ML estimates for materials that may not exist (not first-principles results):

At the ML model of the study of adsorption in HSE06 (starting from r²SCAN's structures) level, the Ti4MnFeSi12 (30-31) surface in P6_222, #180 shows a DFT-HSE06 adsorption energy of atomic hydrogen of -0.38 eV.
According to ML-DD-r²SCANH with spin-orbit coupling, CsTlCl2 in R-3m, #166 has a predicted VBM–CBM gap of 5.63 eV.
According to ML-r²SCAN, WMo2N in Pmma has an average linear thermal expansion coefficient at 300 K of 5.4 10⁻⁶/K.
According to ML-r²SCAN, the InAs (110)/HfZn2 interface has an interfacial energy of 0.43 J/m².
At the ML-r²SCAN level, the (31-2) surface of MnGe in C2/m shows a surface energy σ of 1.00 J/m².
According to ML-HSE, N on the Sb site (N(Sb)) in Ba3Al2Sb4 in R-3m, #166 (remark: further charges may be stable) has a transition level ε(0/-1) measured from the VBM of 0.85 eV.
At the ML model of the study of a defect (r²SCAN+rVV10, against HSE06's band edges) level, interstitial H (H(i)) in NbTe2I2 in P-1, #2 (remark: further charges may be stable) shows a defect formation energy for a midgap Fermi level, minimized over the allowed atomic chemical potentials of 1.61 eV.
According to ML-r²SCAN with HSE06 band edges, the H-terminated diamond (110)/NbCr2 interface (remark: this method failed a lab check) has a ΦBn of 4.51 eV.
At the ML-r²SCAN level, Ba6AuAs in P-31c, #163 shows a modulus of rigidity (G) of 6.6 GPa.
At the ML-HSE level, Hf2Ti6VZnS16 in C2/m, #12 shows a predicted VBM–CBM gap of 0.17 eV.
According to ML-r²SCAN with HSE06 band edges, O vacancy in Li4TiO4 in Cmcm (in the growth that favours it most) (remark: further charges may be stable) has an E_form (EF at midgap) of 0.78 eV.
At the ML-r²SCAN level, amorphous 58.2HfO2·21.3Al2O3·20.6La2O3 (remark: a learned potential made the glass) shows a static dielectric constant of 18.0.
According to ML-r²SCAN, amorphous Te74B16Hf10 oxide (remark: a learned potential made the glass) has a static dielectric constant of 18.4.
At the ML-r²SCAN level, Ba3Ag4In2 in P-3m1 shows a free-carrier plasma frequency of 2.98 eV.
According to ML-LDA, LiZn2SbP in Cmcm, #63 has a predicted VBM–CBM gap of 0.00 eV.
At the ML-r²SCAN level, La2IrGe3 in I4/mmm shows a free-carrier plasma frequency of 2.75 eV.
According to ML-r²SCAN, the Hf3Si4 (112) surface in Immm, #71 has a work function of 4.28 eV.
According to ML-r²SCAN, amorphous 72.4La2O3·27.6MgO (remark: a learned potential made the glass) has a static dielectric constant of 25.5.
According to ML-r²SCAN, BeVCo2Rh2 in P3m1, #156 has a modulus of rigidity (G) of 98 GPa.
At the ML-r²SCAN+rVV10 level, TlAgSe4 in P2_12_12_1, #19 (remark: without LO-TO splitting) shows a highest Γ-point phonon frequency of 243 cm⁻¹.
According to ML-r²SCAN, amorphous Zr85Ta11W4 alloy (remark: a learned potential made the glass) has an energy of formation of 0.17 eV per atom.
According to ML-HSE, ZnPdScF7 in C222_1, #20 has a predicted VBM–CBM gap of 3.99 eV.
According to ML-r²SCAN, an amorphous SiO2–HfO2 dielectric stack incorporating a layer of Cs–Nb–O with cation fractions of 75% Cs and 25% Nb (remark: a learned potential made the glass; this method failed a lab check; the HfO2 is largely crystalline) has a Vth shift of -1.732 V.
At the ML-r²SCAN with HSE06 band edges level, YIr2 on H-terminated diamond(001) (remark: this method failed a lab check) shows a ΦBn of 3.43 eV.